Estimates for ideal, clean interfaces

film of hexagonal Pt2Si3 (10-10) on hexagonal ZnS (10-10) by surrogate r2SCAN+rVV10 (remark: this method failed a lab check: work of separation) → ideal work of separation 1.14 J/m^2
film of hexagonal MgB2 (0001) on cubic LiCl (100) by surrogate r2SCAN+rVV10 (remark: this method failed a lab check: work of separation) → ideal work of separation 0.29 J/m^2
film of α-Ti3AlC2 (0001) on cubic NdSe (100) by surrogate r2SCAN+rVV10 → ideal work of separation 2.09 J/m^2
Ba (110)/Ga-ended Ti2GaC (0001) by surrogate r2SCAN+rVV10 (remark: this method has passed no lab check, and failed one on pairs that react) → ideal work of separation 1.87 J/m^2
film of bcc Mo (110) on orthorhombic IrSi (101) by surrogate r2SCAN+rVV10 → ideal work of separation 4.48 J/m^2
Fd-3m C(100) on Fm-3m ZrO2(110) by surrogate r2SCAN+rVV10 → ideal work of separation 1.73 J/m^2
film of cubic BaF2 (111) on hexagonal Na3As (0001) by surrogate r2SCAN+rVV10 → ideal work of separation 0.44 J/m^2
Fd-3m YRh2(111) on P-3m1 Pr2O3(0001) by surrogate r2SCAN+rVV10 (remark: this method failed a lab check: work of separation) → ideal work of separation 1.74 J/m^2
film of orthorhombic PdGe (111) on fcc Cu (100) by surrogate r2SCAN+rVV10 → ideal work of separation 2.62 J/m^2
film of C15 ZrW2 (111) on hexagonal WS2 (0001) by surrogate r2SCAN+rVV10 (remark: this method failed a lab check: work of separation) → ideal work of separation 2 J/m^2
film of hexagonal Pd2Si (10-10) on pyrochlore Bi2Ru2O7 (111) by surrogate r2SCAN+rVV10 → ideal work of separation 2.33 J/m^2
film of hexagonal Ti5Si3 (10-10) on orthorhombic Na2S5 (011) by surrogate r2SCAN+rVV10 (remark: this method failed a lab check: work of separation) → ideal work of separation 3.55 J/m^2
Al (001)/ZrC (110) by surrogate r2SCAN+rVV10 (remark: this method has passed no lab check, and failed one on pairs that react) → ideal work of separation 4.06 J/m^2
film of B2 TiTc (111) on hexagonal CdSe (0001)A by surrogate r2SCAN+rVV10 (remark: this method failed a lab check: work of separation) → ideal work of separation 2.52 J/m^2
P63/mmc Hf3Al3C5(0001) on F-43m BeS(111)A by surrogate r2SCAN+rVV10 (remark: this method failed a lab check: work of separation) → ideal work of separation 2.39 J/m^2
film of anti-ThCr2Si2-type Gd2BiO2 (001) on A15 Nb3Au (100) by surrogate r2SCAN+rVV10 → ideal work of separation 3 J/m^2
film of cubic ScPt (110) on trigonal Tm2O2S (0001) by surrogate r2SCAN+rVV10 (remark: this method failed a lab check: work of separation) → ideal work of separation 2.06 J/m^2
R-3m HgIn(10-14) on Fm-3m LaMg3(100) by surrogate r2SCAN+rVV10 → ideal work of separation 2 J/m^2
Nb(110) on Ca-ended CaZrO3(010) (orthorhombic perovskite structure) by surrogate r2SCAN+rVV10 (remark: this method failed a lab check: a work of adhesion's change between two substrates) → ideal work of separation 1.44 J/m^2
I4/mcm Zr2Si(211) on Im-3m W(110) by surrogate r2SCAN+rVV10 → ideal work of separation 4.9 J/m^2
P63/mmc TaS2(0001) on Fm-3m NaI(110) by surrogate r2SCAN+rVV10 (remark: this method failed a lab check: work of separation) → ideal work of separation 0.26 J/m^2
R32 Ni3S2(21-31) on P63/mmc WSe2(0001) by surrogate r2SCAN+rVV10 (remark: this method failed a lab check: work of separation) → ideal work of separation 0.3 J/m^2
Fm-3m PbS(111) on R-3m RbLaS2(0001) by surrogate r2SCAN+rVV10 → ideal work of separation 0.91 J/m^2
Pm-3m SrHg(100) on Fm-3m ThSe(100) by surrogate r2SCAN+rVV10 → ideal work of separation 0.9 J/m^2